Values estimated by a neural network for possibly hypothetical materials (not simulated directly):

ML-DFT-r2SCAN run on ScPt4Al3 [R-3m] finished: Drude plasma frequency = 5.47 eV
ML-DFT-r2SCAN run on Ba3In4O9 [P-1] finished: isotopically pure average lattice thermal conductivity at 300 K (r2SCAN, BTE) = 1.70 W m-1 K-1
ML-DFT-HSE06 run on SrCa3Pr2Nb2Br12 [P2_1/c] (remark: 4f levels left out) finished: predicted energy band gap = 1.64 eV
ML-DFT-r2SCAN run on Ta3AuC2 [P-3m1] finished: rigidity modulus = 109 GPa
ML-r²SCAN+rVV10 with HSE06 band edges run on 1L-WS2 on an In(101) electrode (remark: this method failed a lab check) finished: n-type Schottky barrier = 0.35 eV
ML-r²SCAN, quasi-harmonic to first order run on GdCu3Al9 [C2] finished: r²SCAN orientation-averaged coefficient of linear thermal expansion at 300 K = 13.9 10⁻⁶/K
ML-DFT-r2SCAN run on BiSnSbO6 [P-31c] finished: εs = 24.6
ML-DFT-r2SCAN run on Sr2Mg2Mn2NiPd [Amm2] finished: rigidity modulus = 22.7 GPa
ML-DFT-r2SCAN run on HfNb2O7 [Pa-3] finished: me* = 1.03 mₑ
an ML model of a dielectric-dependent hybrid + spin-orbit coupling run on KTaO3/SrSnO3 heterostructure grown on Ba0.5Pb0.5SnO3(001) (remark: this method failed a lab check) finished: valence-band offset (KTaO3 minus SrSnO3) = 0.55 eV
ML-r²SCAN+rVV10 with HSE06 band edges run on Fddd TiSi2(010) on Ama2 Sr2GeSe4(100) (remark: this method failed a lab check) finished: n-type Schottky barrier = 0.67 eV
ML-r²SCAN and PBEsol+U run on Cr6InAgPoS13 [Cm] finished: electronic contribution to the dielectric constant = 11.7
ML-r²SCAN+U run on Gd7Mo7O30 [R-3] finished: formation energy from the elements = -2.79 eV/atom
ML-r²SCAN+rVV10 run on amorphous 42.9Al2O3·57.1GeO2 (remark: a learned potential made the glass) finished: ΔE_form = -2.55 eV/atom
ML-r²SCAN+rVV10 run on amorphous 61.3Ga2O3·38.7MgO (remark: a learned potential made the glass) finished: elastic modulus (E) = 115 GPa
ML-r²SCAN+rVV10 with HSE06 band edges run on Ge4TeSe3 [R3m], Ag incorporated on the Se sublattice (AgSe) (remark: further charges may be stable) finished: donor level (+/0) above Ev = 0.11 eV